# Approximate values from a learned model (not simulated directly)

When ordered FeSe1.5S0.5 in P21 is calculated with ML-r2SCAN+rVV10, the energy of formation is -0.4 eV per atom.
We ran ML-r2SCAN meta-GGA on Ga15Pb8Sb3Se2Zn12 in R-3m and found that its energy of formation is -0.1 eV per atom.
When Cu2TeS in P31m is calculated with ML-HSE06+D3, the energy of formation is -0.1 eV per atom.
When Ag4Pd3Sc in P4mm is calculated with ML-r2SCAN meta-GGA, the energy of formation is -0.3 eV per atom.
When Na2Zn2Mn in P-3m1 is calculated with ML-optB86b-vdW, the energy of formation is 0.2 eV per atom.
When V5W6Zr in Immm is calculated with ML-r2SCAN meta-GGA, the energy of formation is 0.0 eV per atom.
When Cu2Se2SiTe2Zn in C2 is calculated with ML-r2SCAN+rVV10, the energy of formation is -0.3 eV per atom.
We ran ML-r2SCAN meta-GGA on Y2Mn2Al3Te6P in R-3m and found that its energy of formation is -0.9 eV per atom.
We ran ML-PBE0 on Ca3O9Sc4 in P-62m and found that its energy of formation is -3.4 eV per atom.
We ran ML-r2SCAN meta-GGA on CdLiSe3Y in P-1 and found that its energy of formation is -1.5 eV per atom.
We ran ML-r2SCAN meta-GGA on AlGaRu3 in Immm and found that its energy of formation is -0.3 eV per atom.
We ran ML-r2SCAN+rVV10 on Cs5PaS5 in C2 and found that its energy of formation is -1.6 eV per atom.